Compound	Symmetry	System	Method	Energy of formation [eV]
SrAu₂Ge₂	P4/nmm	V_Ge×, Ge-rich	ML-r²SCAN	0.58
TlHgCl₄	C2/c	V_Cl×, Cl-rich	ML-r2SCAN+rVV10	1.35
La₄ThSe₄S₄	I4̄	V_Th×, Th-rich	ML-r2SCAN+rVV10	9.50
WO(As₂O₇)	C2/m	V_As×, As-rich	ML-r2SCAN+rVV10	8.11